At the ML-r2SCAN+rVV10 level, a (011) slab of orthorhombic barium metasilicate (space group No. 19) shows an ionization energy of 4.76 eV. At the ML-r2SCAN+rVV10 level, the (0001) surface of CsLaTe2 (space group R-3m) shows an ionization energy of 2.03 eV. According to ML-r2SCAN, the (100) surface of K2V3Se8 (space group P4bm) has an ionization energy of 4.91 eV. At the ML-r2SCAN+rVV10 level, the (110) surface of Cs3Te2S (space group C2/m) shows an ionization energy of 3.43 eV.